Estimates, from a fitted model

For each compound: ML-estimated Young modulus [gigapascals]; ML-estimated melting point [kelvin]; ML-estimated shear modulus [gigapascals]
titanium vanadium carbide Ti0.2V0.8C, 473, 2958, 206
RbCH6As2, 15.4, 459, 6.2
strontium lanthanum antimonide Sr2.99La0.01Sb2, 46.7, 1714, 19.1
YB2CBr, 118, 1846, 47.2
VZrTa (Im-3m), 89, 1971, 33.5
Al0.8Co5.688Pd0.632W0.88 (Pm-3m), 270, 1532, 102
Y0.2Zr0.8O1.926, 222, 2427, 86
VMoAs, 250, 1863, 97
VFeNi intermetallic, 204, 1462, 77
ZnNiPd intermetallic, 157, 1299, 56
manganese magnesium silicide MnMgSi, 129, 1357, 53
AlVO4, 179, 1476, 68
Nb8Co5, 219, 1751, 77
KGaS2, 37.4, 1174, 14.3
zinc cadmium selenide Zn0.56Cd0.44Se, 59, 1469, 21.4
titanium hafnium phosphide Ti0.96Hf0.04P0.967, 231, 2165, 92
AlIn4H12N (No. 14), 24.5, 423, 9.6
hafnium niobium boride Hf0.9Nb0.1B2, 533, 3489, 240
Ni2As2Au, 101, 1069, 36.4
calcium cobalt nitride CaCo2N2, 172, 1498, 68
calcium bismuth oxide Ca3Bi4O9, 74, 1361, 27.9
MnNi2 intermetallic, 201, 1562, 78
silver carbide Ag23C6, 80, 1013, 29.3
Nd0.34Eu1.66Si2O7, 155, 1855, 57